# Output of a DFT surrogate for possibly hypothetical materials

With ML-r²SCAN+rVV10 with HSE06 band edges, we obtain for the β-Co (110)/Li3Sb (111) interface (remark: this method failed a lab check) an n-SBH of 0.5 eV.
Calculations on the Cl_i defect in MoTe2O7 (space group Pmn2_1, no. 31) with an ML model of the study of a defect (r²SCAN+rVV10, against HSE06's band edges) (remark: further charges may be stable) yield a defect formation energy at mid-gap under the most favorable growth conditions of 2.1 eV.